Approximate values from a learned model for possibly hypothetical materials

ML-r2SCAN with HSE06 band edges predicts that platinum monobismuthide on 4H-SiC(000-1) (remark: this method failed a lab check) has a barrier height ΦBn of 1.25 eV.
ML-DFT-HSE06 gives C13H10Cl2O3 (P-1) a predicted energy gap of 3.73 eV.
ML-DFT-r2SCAN gives Y6Th2ZrAg9 (I4/mmm, #139) an unscreened plasma frequency of 3.51 eV.
ML-DFT-r2SCAN predicts that Sc11Co4Zn9 (Cmmm, #65) has a B0 of 86 GPa.
ML-DFT-r2SCAN predicts that Ti and W on each other's sites in TiW7 (Im-3m) (charge: 0) has a formation energy of a close antisite pair of -0.06 eV.
ML-DFT-r2SCAN predicts that CsHf2N3 (P-3m1, #164) has a CBM effective mass of 0.48 m_e.
ML-DFT-r2SCAN gives a (010)-oriented surface of Tl2ScF5 (C2/c, #15) a γ_surf of 0.19 J m-2.
ML-DFT-r2SCAN predicts that TiMo on amorphous ZrO2 (remark: a learned potential made the glass) has an ideal work of separation with unrelaxed surfaces of 3.88 J m-2.
ML-DFT-r2SCAN gives a dilute Sc solute in Nb (Im-3m) a solution energy referenced to the solute's elemental chemical potential of 0.56 eV.
ML-DFT-r2SCAN predicts that the (11-1) surface of Na2CaMg3Al2S8 (P1) has an ionisation energy of 5.68 eV.
ML-DFT (LDA) predicts that a (30-1)-oriented surface of Bi3OSe6 (P2_1/m, #11) has a γ_surf of 0.28 J m-2.
ML-DFT-r2SCAN predicts that crystalline AlV on amorphous ZrO2 (remark: a learned potential made the glass) has an ideal work of separation with unrelaxed surfaces of 2.78 J m-2.
ML-r2SCAN+rVV10 predicts that single-layer gallium telluride contacted by cadmium(10-10) has a work of separation without relaxation of 0.32 J m-2.
ML-DFT-r2SCAN predicts that V5NiSi2 (P-4m2, #115) has a B0 of 206 GPa.
ML-DFT-r2SCAN gives a (11-20)-oriented surface of TiSr2Al16 (R3m, #160) a γ_surf of 0.93 J m-2.
ML-DFT-r2SCAN gives melt-quenched amorphous B-Hf-O (cation ratio B:Hf = 61:39) (remark: a learned potential made the glass) an ε(0) of 8.9.